# Predictions of a model fitted to DFT for real and hypothetical materials (not calculations)

- monoclinic MgNb2O6 (#12): ML-DFT-HSE06 high-frequency dielectric constant ε_∞ 3.96
- orthorhombic BaPO(BO3) (#62): ML-DFT-HSE06 high-frequency dielectric constant ε_∞ 2.82
- RbLiN2H4S2O6 (P-1): ML-DFT-HSE06 high-frequency dielectric constant ε_∞ 2.24
- orthorhombic ordered Sr0.5Ca1.5Sn (#26): ML-DFT-HSE06 high-frequency dielectric constant ε_∞ 13.3
- La8Bi7SbMoSe7O20 (P1): ML-DFT-HSE06 high-frequency dielectric constant ε_∞ 6.68
- MoSiP2S (P3m1): ML-DFT-HSE06 high-frequency dielectric constant ε_∞ 10.8
- orthorhombic Fr2Cs2TeSe5 (#23): ML-DFT-r2SCAN electronic part of the relative permittivity at the r²SCAN level 4.53
- monoclinic HgFeF5 (#14): ML-DFT-HSE06 high-frequency dielectric constant ε_∞ 2.68
- trigonal LaErO3 (#156): ML-DFT-r2SCAN high-frequency dielectric constant ε_∞ 4.20
- monoclinic Zn2Si2Sb3P (#5): ML-DFT-r2SCAN electronic part of the relative permittivity at the r²SCAN level 13.2
- rhombohedral Ba2LaRuS6 (#148): ML-DFT-HSE06 high-frequency dielectric constant ε_∞ 8.6
- tetragonal CaSi2S5 (#122): ML-DFT-r2SCAN electronic part of the relative permittivity at the r²SCAN level 4.70
- monoclinic Ce2CuMnO6 (#12): ML-DFT-HSE06 high-frequency dielectric constant ε_∞ 6.63
- orthorhombic SrThAs2 (#26): ML-DFT-r2SCAN high-frequency dielectric constant ε_∞ 11.6
- triclinic MnGa2Se3S (#1): ML-DFT-HSE06 high-frequency dielectric constant ε_∞ 5.92
- cubic Be3Mn4Si3O12Te (#218): ML-DFT-HSE06 high-frequency dielectric constant ε_∞ 3.11